Compound  Symmetry  System  Functional  Remark  Result
aluminum antimonate (AlSbO4)  P21/c, #14  -  ML-r2SCAN, quasi-harmonic to first order  -  mean linear thermal expansion at 300 K by r2SCAN 5 10⁻⁶/K
amorphous Zr43Pt24Hf19Al14 oxide  -  -  ML-r2SCAN+rVV10  a learned potential made the glass  formation energy -3.1 eV/atom
c-BN(001) covered by La5Si3  -  -  ML-r2SCAN with HSE06 band edges  this method failed a lab check  electron barrier 3.4 eV
amorphous Ge0.21Si0.25Sb0.22Te0.32  -  -  ML-r2SCAN+rVV10  a learned potential made the glass  formation energy 0.1 eV/atom
Na2BaMg2Ge2  R-3m, #166  -  ML-r2SCAN+rVV10  -  predicted band gap 0.0 eV
amorphous Si0.14As0.21Se0.65  -  -  an ML model of a learned potential  -  density 3.7 g/cm³
ZrxTi1−xO2 (x = 0.9)/GaSb insulator-semiconductor interface  -  -  ML-r2SCAN with hybrid band edges  a learned potential made the glass; this method failed a lab check  electron barrier 1.6 eV
Ga  P63/mmc  dilute Si solute  ML-DFT (r2SCAN)  -  heat of solution from its element 0.7 eV
Cu6NbVTe8  P-42m, #111  W_Nb center  ML-r2SCAN+rVV10 with HSE06 band edges  further charges may be stable  transition level above valence band (+1/0) 0.9 eV
Li2Cu2ZrTe4  C222, #21  -  ML-hybrid DFT (HSE06)  -  predicted band gap 1.8 eV
SrFeSi2O6  P63/mcm, #193  -  ML-r2SCAN+U  -  bulk modulus 119 GPa
glassy Zr21As27Se22S30  -  -  ML-r2SCAN+rVV10  a learned potential made the glass  formation energy -0.7 eV/atom
Y2Pt5Zn5  Pmmm, #47  -  ML-DFT (r2SCAN)  -  plasma frequency 5.1 eV
GaP(100) covered by Ti2Pd  -  -  ML-r2SCAN with HSE06 band edges  this method failed a lab check  electron barrier 1.0 eV
RbGaC9Te2  C2/m  -  ML-DFT (r2SCAN)  -  resistivity at 300 K 15 μΩ cm
SrIn2SnAs4  C2, #5  Sr_In center, in the growth that favours it most  ML-r2SCAN+rVV10 with HSE06 band edges  further charges may be stable  formation energy with Fermi level in mid gap 1.7 eV